Estimates from a network trained on simulations for real and hypothetical materials.

Crystal; Space group; Functional; Stiffness coefficient c66 [GPa]
V6Pd2Ni; P21/m, No. 11; ML-DFT-r2SCAN; 77